{"compound": "As2Se4Si", "space_group": "P4_2/m", "method": "ML-r²SCAN+rVV10", "G [GPa]": 7.0}